Machine-learning estimates for real and hypothetical materials (not first-principles results)

[ML-HSE] Cs2CoScTe4(013) (Fddd), from the bulk band edges: E_vac − E_VBM = 4.53 eV